Estimated by a model fitted to DFT

We ran ML-estimated HSE06 on Be on the Si site next to C on the O site in α-quartz SiO2 and found that its binding energy (positive if they attract) (Be_Si(-2) + C_O(0) → Be_Si–C_O(-2)) is -0.25 eV. When the Co_i-Ni_i pair in hexagonal La2O3 (P-3m1) is calculated with ML-estimated HSE06, the binding energy of the +5 complex is -0.66 eV.